Estimates, from a fitted model

Columns: ML-estimated enthalpy of formation ΔH_f [eV/atom]; ML-estimated thermal conductivity λ [W/(cm K)]
Gd5Ru2 is -0.28 0.0356
K2I2Cl3 is -1.34 0.0061
BeTeF6 is -2.60 0.0129
Na7AsSe6 is -1.01 0.0083
TaO4 is -2.03 0.0440
Fe3H8N22 is 0.26 0.0395
Ni2Pb3Fe2SeO9 is -1.29 0.0166
Tm3Bi5O12 is -2.28 0.0149